Learned estimates of DFT results:

When BiAl2S4 (P4/nnc) is calculated with ML-DFT-r2SCAN, the modulus of elasticity is 48.9 GPa.

When Rb2Ba3Cu2Sb2S10 (C2/m) is calculated with ML-r²SCAN+rVV10 shifted to the HSE06 gap, the long-wavelength refractive index is 2.38.

We ran ML-DFT-r2SCAN on Ga3Cu4Sn3Rh4 (R3) and found that its solar absorptance of an opaque sample is 43.2 %.

We ran ML-DFT-r2SCAN on Ba2NiSnO4 (P2/m) and found that its mean atomic volume is 16.4 Å3/atom.

When Rb2SiTeSeS (C2/m) is calculated with ML-r²SCAN+rVV10 shifted to the HSE06 gap, the birefringence value (Δn) at λ = 589 nm is 0.27.

We ran ML-r²SCAN and r²SCAN+rVV10 on LaSb7Te12 (C2/m) and found that its reflectivity below the band gap is 0.460.

When Nb2VTeO8 (P21/m) is calculated with ML-r²SCAN+D4, the highest magnetic moment on any atom is 1.50 μB.

We ran ML-DFT-r2SCAN on ordered CdSe0.75S0.25(11-20) surface (R3m) and found that its direction-averaged surface stress (tensile positive) is 0.25 N/m.

We ran ML-DFT-r2SCAN on Ir4Ti5 (I4/mmm) and found that its μ0M is 0.033 T.

We ran ML-DFT-r2SCAN on Pt2ScSn (P-6m2) and found that its longitudinal sound velocity is 4.28 km s⁻¹.

When Mg12Sc6Zn3InPt6 (Amm2) is calculated with ML-DFT-r2SCAN, the density of electronic states at εF is 0.522 per eV per atom.

When ordered ScCd0.5Hg0.5TeO(100) surface (Cm) is calculated with ML-r²SCAN+rVV10, the direction-averaged surface stress (tensile positive) is 0.30 N/m.